Estimates for ideal, clean interfaces

formula	functional	remark	result
Pd₃S(001)/TiRe(100)	ML-r2SCAN+rVV10	-	work per unit area to separate the interface into two free surfaces 4.5 J m-2
Bi₂SiO₅(110)/Bi₂GeO₅(110)	ML-r2SCAN+rVV10	-	work per unit area to separate the interface into two free surfaces 1.8 J m-2
HoRh(110)/Sr₂Nb₂O₇(010)	ML-r2SCAN+rVV10	this method failed a lab check: work of separation	work per unit area to separate the interface into two free surfaces 1.6 J m-2
I41/amd Mo2N(100) on R-3m Sr2NBr(10-14)	ML-r2SCAN+rVV10	this method failed a lab check: work of separation	work per unit area to separate the interface into two free surfaces 1.3 J m-2
IrGe(011)/PdCoO₂(0001)	ML-r2SCAN+rVV10	-	work per unit area to separate the interface into two free surfaces 3.9 J m-2
ThTe(110)/CaF₂(110)	ML-r2SCAN+rVV10	this method failed a lab check: work of separation	work per unit area to separate the interface into two free surfaces 1.1 J m-2
Mo(100)/ZrMo₂(111)	ML-r2SCAN+rVV10	-	work per unit area to separate the interface into two free surfaces 5.2 J m-2
TiTc(100)/FePd(101)	ML-r2SCAN+rVV10	-	work per unit area to separate the interface into two free surfaces 4.5 J m-2
Mg(101̄1)/KPrO₂(101̄4)	ML-r2SCAN+rVV10	this method failed a lab check: work of separation	work per unit area to separate the interface into two free surfaces 0.5 J m-2
RuO₂(110)/YRh₂(111)	ML-r2SCAN+rVV10	-	work per unit area to separate the interface into two free surfaces 3.7 J m-2
Zr(0001)–TiAl-terminated Ti₃AlC(001) (antiperovskite structure) interface	ML-r2SCAN+rVV10	this method has passed no lab check, and failed one on pairs that react	reversible work per unit area to separate the interface into two free surfaces 3.5 J m-2
TaNi₂(001)/Pb₃O₄(100)	ML-r2SCAN+rVV10	this method failed a lab check: work of separation	work per unit area to separate the interface into two free surfaces 2.8 J m-2
Pm-3m ErMg(100) on R32 Ni3Se2(10-11)	ML-r2SCAN+rVV10	-	work per unit area to separate the interface into two free surfaces 3 J m-2
Tc(101̄0)/Co₂MnSi(111)	ML-r2SCAN+rVV10	-	work per unit area to separate the interface into two free surfaces 4.7 J m-2
VNi₃(101)/La₂O₂S(0001)	ML-r2SCAN+rVV10	this method failed a lab check: work of separation	work per unit area to separate the interface into two free surfaces 2.1 J m-2
MgMoN₂(101̄0)/MgBe₂N₂(0001)	ML-r2SCAN+rVV10	-	work per unit area to separate the interface into two free surfaces 1 J m-2
P6222 NbSi2(0001) on Im-3m Na(100)	ML-r2SCAN+rVV10	-	work per unit area to separate the interface into two free surfaces 1.1 J m-2
Cu(111)–TaN-terminated Ta₂N(101̄1) (ε-Fe2N structure) interface	ML-r2SCAN+rVV10	this method has passed no lab check, and failed one on pairs that react	reversible work per unit area to separate the interface into two free surfaces 2.6 J m-2
Hf₂Si(101)/AlB₂(101̄1)	ML-r2SCAN+rVV10	-	work per unit area to separate the interface into two free surfaces 3.4 J m-2
Cu₃Au(100)/Os(101̄1)	ML-r2SCAN+rVV10	-	work per unit area to separate the interface into two free surfaces 4.9 J m-2
Fm-3m Rh(110) on R-3m RbTbS2(10-14)	ML-r2SCAN+rVV10	this method failed a lab check: work of separation	work per unit area to separate the interface into two free surfaces 1.8 J m-2
Pd(111)/hexagonal CdSe(101̄0)	ML-r2SCAN+rVV10	this method failed a lab check: work of separation	work per unit area to separate the interface into two free surfaces 1.6 J m-2
BaF₂(111)/Sn₂S₃(101)	ML-r2SCAN+rVV10	-	work per unit area to separate the interface into two free surfaces 0.1 J m-2
Tl(0001)–Sn-terminated SrSnO₃(010) (orthorhombic perovskite structure) interface	ML-r2SCAN+rVV10	this method failed a lab check: a work of adhesion's change between two substrates	reversible work per unit area to separate the interface into two free surfaces 0.9 J m-2
Be(0001)–Ta₂Si(101) (CuAl2 structure) interface	ML-r2SCAN+rVV10	this method has passed no lab check, and failed one on pairs that react	reversible work per unit area to separate the interface into two free surfaces 3.6 J m-2
SnSe(100) (Pnma)/KLaTe₂(011̄2)	ML-r2SCAN+rVV10	-	work per unit area to separate the interface into two free surfaces 0.3 J m-2
Mo₅Ge₃(110)/Rh₂P(110)	ML-r2SCAN+rVV10	-	work per unit area to separate the interface into two free surfaces 3.2 J m-2
Ti₃Ge(110)/Cu₂GeS₃(010)	ML-r2SCAN+rVV10	this method failed a lab check: work of separation	work per unit area to separate the interface into two free surfaces 2.5 J m-2
Pt₃Sn(111)–Nb₂C(011̄2) (anti-CdI2 structure) interface	ML-r2SCAN+rVV10	this method has passed no lab check, and failed one on pairs that react	reversible work per unit area to separate the interface into two free surfaces 3.8 J m-2
Sr₃As₄(110)/ZnCl₂(100)	ML-r2SCAN+rVV10	-	work per unit area to separate the interface into two free surfaces 1 J m-2
Ti₃AlN(100)/tetragonal GeO₂(100)	ML-r2SCAN+rVV10	this method failed a lab check: work of separation	work per unit area to separate the interface into two free surfaces 4.2 J m-2
Fm-3m LaMg3(110) on I4/mcm CoSn2(101)	ML-r2SCAN+rVV10	-	work per unit area to separate the interface into two free surfaces 2 J m-2